These calculated values have been blurred a little, so none is exact

monoclinic HfO2, Si on Hf's site next to interstitial N by approximate HSE06 (remark: the host may rearrange around Si_Hf–N_i(-3); some electrons of Si_Hf(-2) may be the host's own; N_i(-3) can rearrange into a lower defect; the host may rearrange around N_i(-3); N_i can rearrange into a lower defect) => binding energy (positive if they attract) (Fermi level at the conduction band's bottom) -0.12 eV
Hf0.5Zr0.5O2 in hafnia's polar orthorhombic form, with Hf and Zr in alternate (001) planes, N at a site normally held by O and one W atom in place of a host Hf atom on neighbouring sites by approximate HSE06 (remark: a level of N_O–W_Hf may be missing) => +1/0 transition level relative to the CBM (downward) 1.55 eV
wurtzite GaN in P63mc, complex of a zinc atom occupying a gallium site and a lithium atom at an interstitial site by approximate HSE06 => binding energy for all-neutral constituents 3.41 eV
theta-Al2O3, Mg in place of one Al atom beside Ga substituting for Al by approximate HSE06 => pair binding energy at total charge -1 -0.13 eV
4H-SiC, nearest-neighbor pair of substitutional sulfur on the carbon sublattice and sulfur substituting for carbon by approximate HSE06 => stabilization energy of the pair in S_C(+1) + S_C(+2) → S_C–S_C(+3) -0.81 eV
β-Ga2O3, 1NN complex of a single O vacancy with substitutional N on the O site by approximate HSE06 => charge-conserving binding energy for N_O(+1) + v_O(+2) → N_O–v_O(+3) -0.14 eV